The ML-estimated elastic constant c33 of Pr$_{2}$Sc$_{2}$SeS$_{5}$, for what it's worth, is 120 GPa.